Estimates, from a fitted model

# ML-estimated band gap energy [eV]; ML-estimated fusion temperature [K]; ML-estimated formation enthalpy per atom [eV per atom]
SbTeCl | 1.37, 669, -0.45
Nd2Mo5O18 | 3.18, 1230, -2.4
K2PdBr2.8Cl1.2 | 1.70, 733, -1.5
CdBiCl0.3Br0.7O2 | 2.86, 1142, -1.3
GeS0.9Se0.1 | 1.55, 863, -0.34
ZnGeP0.2As1.8 | 1.25, 1080, -0.23
Sc3FeO6 | 2.84, 2217, -3.3
TlBi0.97Yb0.03P2S6 | 1.82, 887, -0.41
Te2S0.06Se0.94As2O10 | 3.74, 874, -1.2
LaTlSe2 (space group R-3m) | 1.92, 1472, -1.6
Na2N7 | 5.03, 539, 0.10
Li0.04Ag0.96BS2 | 3.22, 1006, -0.38
Ag6Sn0.08Ge0.92SeO8 | 1.50, 962, -0.68
NaBTe6Pb6O23 | 3.36, 1104, -1.4
Zn0.44Cd0.56S | 2.83, 1590, -0.9
BeAg2SnS4 | 2.29, 1203, -0.52